Within ML-r2SCAN, Sc2Cr3Si4 (space group #166) is found to have a lightness (L*) of 76.0.
Y2Bi4GaAl3 (space group #115) was studied in ML-r2SCAN, where its lightness (L*) equals 81.9.
La2MgIr2Al (space group #72) was studied in ML-r2SCAN, where its lightness (L*) equals 77.3.
YCuAs (space group #12) was studied in ML-r2SCAN, where its lightness (L*) equals 72.0.
Mg9ScV4Cr8Pd12 (space group #166) was studied in ML-r2SCAN, where its lightness (L*) equals 79.3.
Within ML-r2SCAN, Ca3Co7Sn20 (space group #164) is found to have a lightness (L*) of 81.4.
Within ML-r2SCAN, PdPtGe (space group #129) is found to have a lightness (L*) of 79.5.
Hf2TaSi2 (space group P-4m2) was studied in ML-r2SCAN, where its lightness (L*) equals 75.6.
Within ML-r2SCAN, BiRuRh6 (space group #123) is found to have a lightness (L*) of 88.7.
MgSc2Ga9 (space group P4/mmm) was studied in ML-r2SCAN, where its lightness (L*) equals 89.8.
Within ML-r2SCAN, YSc3As4 (space group Cmmm) is found to have a lightness (L*) of 69.8.
La2TaZn4Si3 (space group #115) was studied in ML-r2SCAN, where its lightness (L*) equals 77.7.
SrCaTl (space group #62) was studied in ML-r2SCAN, where its lightness (L*) equals 79.8.
Within ML-r2SCAN, HfZrNi2 (space group P4/mmm) is found to have a lightness (L*) of 72.2.
Zr4NiFeC2 (space group #187) was studied in ML-r2SCAN, where its lightness (L*) equals 75.2.
Ta8W (space group I4/mmm) was studied in ML-r2SCAN, where its lightness (L*) equals 70.2.
Y3FeNi8 (space group R-3m) was studied in ML-r2SCAN, where its lightness (L*) equals 82.3.
Sc5CuAg4 (space group P4/mmm) was studied in ML-r2SCAN, where its lightness (L*) equals 66.4.
Within ML-r2SCAN, Y2MgRh4As3 (space group P-4m2) is found to have a lightness (L*) of 74.2.
Ta5Nb5Mo2 (space group #123) was studied in ML-r2SCAN, where its lightness (L*) equals 77.6.
Ba2N3PtSb4 (space group #115) was studied in ML-r2SCAN, where its lightness (L*) equals 67.9.
Ba9SrCa2 (space group #123) was studied in ML-r2SCAN, where its lightness (L*) equals 82.1.
Within ML-r2SCAN, La4Ga3Ge (space group #25) is found to have a lightness (L*) of 75.2.
Within ML-r2SCAN, La2Ag5Zn5 (space group Pmmm) is found to have a lightness (L*) of 83.7.
Within ML-r2SCAN, Y3PdPt2Ga3 (space group #189) is found to have a lightness (L*) of 76.2.
Within ML-r2SCAN, La5Pt4SnAl15 (space group #107) is found to have a lightness (L*) of 79.3.
Within ML-r2SCAN+rVV10, Hf2CTe2 (space group #166) is found to have a lightness (L*) of 68.1.
Within ML-r2SCAN, NbPdB (space group #63) is found to have a lightness (L*) of 78.8.
Within ML-r2SCAN, Sc2PtAg6 (space group #164) is found to have a lightness (L*) of 78.3.
Sr3Ga2Ge3 (space group #63) was studied in ML-r2SCAN, where its lightness (L*) equals 73.8.
La4CuGa3 (space group #189) was studied in ML-r2SCAN, where its lightness (L*) equals 81.9.
La4RhGe8 (space group #25) was studied in ML-r2SCAN, where its lightness (L*) equals 74.9.